Estimates for ideal, clean interfaces

When Pbcn MgNb2O6(100) on Pm-3m KMnF3(111) is calculated with ML-estimated r²SCAN+rVV10, the work of separation W_sep is 1.02 J m⁻².
We ran ML-estimated r²SCAN+rVV10 on Mo3Ge(100) [Pm-3n] on Pa(110) [I4/mmm] and found that its work of separation W_sep is 4.33 J m⁻².
We ran ML-estimated r²SCAN+rVV10 on NdZn(111) [Pm-3m] on In4Te3(010) [Pnnm] (remark: this method failed a lab check: work of separation) and found that its work of separation W_sep is 1.42 J m⁻².
When VNi3(101) [I4/mmm] on Ag2BaGeS4(100) [I-42m] is calculated with ML-estimated r²SCAN+rVV10 (remark: this method failed a lab check: work of separation), the work of separation W_sep is 2.65 J m⁻².